Estimates from a network trained on simulations for possibly hypothetical materials.

ML-r2SCAN run on Ag6AuSn [Pmm2] finished: ħω_p = 6.44 eV